ML estimates for possibly hypothetical materials (not calculations).

Formula, Symmetry, System, Method, Remark, Result
amorphous Si21.9Ti8.3Y2.4La2.1O61.3N3.9, -, -, an ML model of a learned potential, -, density 3.06 g/cm³
amorphous 99SiO2·1Ta2O5, -, -, ML-DFT-r2SCAN, a learned potential made the glass, formation energy -2.92 eV/atom
LiEr2YTe5, P21/c, -, ML-r²SCAN+rVV10, 4f levels left out, predicted band gap 0.94 eV
"crystalline Mo3Ni/alumina interface, interfacial oxygen 2 nm⁻²", -, -, ML-DFT-r2SCAN, a learned potential made the glass; this method failed a lab check, effective work function 4.38 eV
Zn2Ag2SeSF2, P4mm, "vacancy-mediated silver self-diffusion, ion charge: 1, path: the easiest", ML-HSE06 on a learned potential's paths, -, migration barrier 0.06 eV
ZrSiB glass (atomic ratio Zr:Si:B = 83:3:14), -, -, ML-DFT-r2SCAN, a learned potential made the glass; the modulus is about 15% above a fully relaxed glass's, Young's modulus 81 GPa
BSb, P63mc, interstitial H, "an ML model of the study of a defect (r²SCAN+rVV10, against HSE06's band edges)", further charges may be stable, "defect's formation energy in mid-gap, under the growth that favours it 2.07 eV"
amorphous SbTeSe (atomic ratio Sb:Te:Se = 3:22:75), -, -, ML-r²SCAN with HSE06's shift, a learned potential made the glass; this method failed a lab check, predicted Tauc gap 0.96 eV
Cs3RbAu4, Im-3m, -, ML-DFT-r2SCAN, -, electronic permittivity 5.87
Li19Cd10In2Ge8SbS39, P1, -, ML-DFT-r2SCAN, -, predicted band gap 1.84 eV
CsTlRe2O8, P-3m1, -, ML-DFT-HSE06, without LO-TO splitting, top optical phonon 1050 cm-1
amorphous Zr28.2La6.2O65.6, -, -, ML-r²SCAN+rVV10, a learned potential made the glass, density 5.66 g/cm³
NaRu2O6, Fm-3m, -, ML-DFT-PBEsol, -, shear modulus 100 GPa
Ba4SiP, P4/mmm, -, ML-DFT-r2SCAN, -, predicted band gap 0.00 eV
GaRh6, C2/m, (111) slab, ML-RPBE, -, adsorption energy of H by RPBE -0.45 eV
amorphous Zr31.7Pb2.4O65.9, -, -, ML-r²SCAN with HSE06's shift, a learned potential made the glass; this method failed a lab check, predicted Tauc gap 4.66 eV
Sc2GeS, I41/amd, -, "ML-r²SCAN, quasi-harmonic to first order", -, mean linear thermal expansion at 300 K by r2SCAN 11.1 10⁻⁶/K
amorphous B19.1Si9.6Ta6.7O64.6, -, -, ML-r²SCAN+rVV10, a learned potential made the glass, Young's modulus 46.4 GPa
amorphous Sn14Ge4Se75S7, -, -, ML-r²SCAN with HSE06's shift, a learned potential made the glass; this method failed a lab check, predicted Tauc gap 1.37 eV
SrCaAl2Si2, P-3m1, (10-14) slab, ML-DFT-r2SCAN, -, work function 3.62 eV
La15Ge3Te8S4, Pmmm, -, ML-DFT-r2SCAN, -, shear modulus 33.5 GPa
"Ba3Ti/alumina interface, interfacial oxygen 4.5 nm⁻²", -, -, ML-DFT-r2SCAN, a learned potential made the glass; this method failed a lab check, effective work function 3.05 eV
La6As2P3Se, C2/m, -, ML-r²SCAN+rVV10, -, bulk modulus 76 GPa
Mg3ZnO4, Cm, point defect Li(Zn), ML-DD-RSH-CAM, further charges may be stable, transition level above valence band (0/-1) 2.57 eV
amorphous Si58Ge28Al14 oxide, -, -, ML-r²SCAN with HSE06's shift, a learned potential made the glass; this method failed a lab check, predicted Tauc gap 5.63 eV
Li2In7, P-3m1, (10-11) slab, ML-DFT-r2SCAN, -, work function 3.87 eV
titanium diselenide contact to antimonene monolayer, -, -, ML-r²SCAN+rVV10 with HSE06 band edges, this method failed a lab check, electron barrier 1.59 eV
Ti6O7, C2/m, (010) slab, ML-RPBE, -, adsorption energy of S by RPBE -2.21 eV
Ca2(O2)F2, C2/m, (111) surface, ML-r²SCAN+rVV10, -, ionization energy 5.10 eV
HfZr2Pd4Sb4, I-42m, point defect Nb(Hf), ML-DFT-HSE06, further charges may be stable, transition level above valence band (+1/0) 0.57 eV
Ga26Ge13Ru6, P4/mbm, (221) slab, ML-RPBE, -, adsorption energy of N by RPBE 0.30 eV
Al3GaAg2Sn4, P2/m, -, ML-DFT-r2SCAN, -, energy of formation 0.12 eV/atom